ML-r²SCAN gives triclinic Li₂Mg₃SiO₃S₃ (space group P1, triclinic) a shear elastic modulus of 29.4 GPa.